Approximate values from a learned model

[ML-r2SCAN] Ti2Y4Mo3 (No. 164): formation enthalpy with spin-orbit coupling = 0.1 eV/atom
[ML-r2SCAN] BaCu2Au4 (No. 139): formation enthalpy with spin-orbit coupling = -0.3 eV/atom
[ML-r2SCAN] Sc6AuSb2 (P-62m): formation enthalpy with spin-orbit coupling = -0.8 eV/atom
[ML-r²SCAN+rVV10] CsCdHgBr5 (No. 15): formation enthalpy with spin-orbit coupling = -1.1 eV/atom